Estimated by a model fitted to DFT

monoclinic HfO2, niobium in place of one hafnium atom next to zirconium at a hafnium site | surrogate HSE06 | binding energy (positive if they attract) (Fermi level at mid-gap) 0 eV
rutile GeO2, Al-on-Ge substitution with one Cl atom in an interstitial position as its nearest neighbour | ML-HSE06 | complex binding energy, Al_Ge(-1) + Cl_i(-1) → Al_Ge–Cl_i(-2) 0.12 eV
zinc-blende InP, complex of substitutional Cd on the In site and the Na_In substitutional defect at nearest-neighbour separation | ML-HSE06 | binding energy (positive if they attract) (Cd_In(-1) + Na_In(-2) → Cd_In–Na_In(-3)) -0.59 eV
wurtzite AlN, nearest-neighbour pair of an empty Al lattice site and Nb at a site normally held by Al | estimated HSE06 | binding energy (positive if they attract) (Nb_Al(+2) + v_Al(-2) → Nb_Al–v_Al(0)) 2.93 eV
α-quartz SiO2, nearest-neighbor pair of an O vacancy and substitutional Sc on the Si sublattice | estimated HSE06 | charge-neutral pair binding energy 2.83 eV
InGaZnO4 (space group P2/m), substitutional Ge on the Zn site next to Be at a site normally held by In, an ordered alloy | estimated HSE06 | equilibrium binding energy at the valence band's top -0.21 eV
zinc-blende SiGe (space group F-43m), extra, interstitial nitrogen atom beside the germanium vacancy, an ordered alloy | surrogate HSE06 | binding energy of the -2 complex 2.21 eV
4H-SiC, single Ti atom replacing Si directly beside one Na atom in place of a host C atom | estimated HSE06 | association energy for Na_C(+3) + Ti_Si(0) → Na_C–Ti_Si(+3) 0.98 eV
α-Al2O3, C-on-Al substitution and Fe occupying one Al site side by side | estimated HSE06 | energy released by the reaction C_Al(+1) + Fe_Al(-1) → C_Al–Fe_Al(0) 1.3 eV
diamond cubic Si (space group Fd-3m), S substituting for Si beside an Ag atom occupying a Si site | ML-predicted HSE06 | pair binding energy at total charge 0 2.31 eV